However they are worded, all statements below give machine-learned estimates of the named method's results, not calculations or measurements. Some random noise has been added.

Surrogate r2SCAN meta-GGA segregation energy (minimum dopant energy over interface sites minus its energy within the semiconductor) for aluminum at a site normally held by Ge at the interface between Ti2N and Ge(100) (remark: an idealized interface): -0.7 eV.
What does surrogate HSE06 hybrid DFT give for the pair binding energy (neutral defects, energy cost of separating the pair) of cobalt incorporated on the nitrogen sublattice complexed with lithium incorporated on the silicon sublattice in sinoite (disilicon dinitride oxide)? about 4.27 eV.
The entry for oxygen at an interstitial site at the Mo/Si(111) interface (remark: an idealized interface) records the surrogate r2SCAN meta-GGA segregation energy as about -0.33 eV.
Note that the surrogate HSE06 hybrid DFT E_bind (neutral pair from neutral constituents, positive = bound) for a N–Li defect pair (N_Ge–Li_Ge) in zinc blende SiGe (ordered alloy) is 1.7 eV.
Surrogate HSE06 hybrid DFT predicts the binding energy Eb (neutral pair from neutral constituents, positive means attraction) for P substituting for As next to Hf substituting for Ga (P_As–Hf_Ga) in CuAu-type InGaAs2 (an ordered alloy) to be about 0.7 eV.
Our surrogate HSE06 hybrid DFT estimate of the pair binding energy for neutral pair from neutral constituents (positive if bound) for an interstitial Nb atom complexed with substitutional C on the O site in monoclinic ZrO₂ (P2₁/c, No. 14) is 5.6 eV.
Surrogate r2SCAN meta-GGA predicts the relaxed interfacial work of separation for Sr(111) on TiAl-terminated Ti3AlC(001) (antiperovskite type) with phosphorus at 5.1 atoms per nm² trapped beneath the film (remark: not checked against measurements) to be 1.10 J/m2.
We report the surrogate HSE06 hybrid DFT binding energy (positive if they attract) (between neutral defects) for a platinum–gallium defect pair (Pt_i–Ga_Si) in zinc-blende SiGe (an ordered alloy) as 1.18 eV.
The surrogate HSE06 hybrid DFT value of the binding energy (positive if they attract) (between neutral defects) for the complex formed by a H interstitial and a substitutional Mg dopant in diamond cubic Si (Fd$\bar{3}$m, no. 227) is 1.6 eV.
The value we adopt for the surrogate HSE06 hybrid DFT Eb for neutral defects (energy released on pairing) of a zirconium–boron defect pair (Zr_i–B_i) in wurtzite zinc monoxide is 0.2 eV.
Surrogate r2SCAN meta-GGA interface segregation energy for the molybdenum interstitial at the TiGe2 (C54)/Si(111) interface (remark: an idealized interface): -2.1 eV.
For a pair made of bromine substituting for sulfur and a fluorine interstitial defect in 2H-moly disulfide, we find the surrogate HSE06 hybrid DFT complex binding energy (neutral pair from neutral constituents, positive means attraction) to be 1.50 eV.
Using surrogate r2SCAN meta-GGA, we find that the segregation energy (negative when the best interface site is more stable than a site inside the semiconductor) for aluminum at a site normally held by Si at an interface site in the Al0.6Ti0.4O1.7/Si(100) stack (remark: an idealized interface; a learned potential made the glass) is -0.8 eV.
The surrogate r2SCAN meta-GGA functional places the segregation energy (energy change on moving the dopant from inside the semiconductor to its most stable interface site) for carbon on the Si sublattice at the junction of PtGe2 and Si(110) (remark: an idealized interface) at -1.2 eV.
The surrogate r2SCAN meta-GGA number for the best-site segregation energy (interface minus semiconductor interior) of carbon substituting for Ge where Pt3Si (cementite type) meets Ge(100) (remark: an idealized interface) is about -0.1 eV.
Within surrogate HSE06 hybrid DFT, the association energy (> 0 is attractive) for neutral defects for a defect pair of Hf substituting for Ge and Ni substituting for Ge in zincblende Si₀.₅Ge₀.₅ (F-43m, an ordered alloy) comes to 0.8 eV.
System: substitutional antimony on the Si site at the buried interface of In0.9P0.1O1.6-covered Si(100) (remark: an idealized interface; a learned potential made the glass); functional: surrogate r2SCAN meta-GGA; best-site segregation energy: about -0.7 eV.
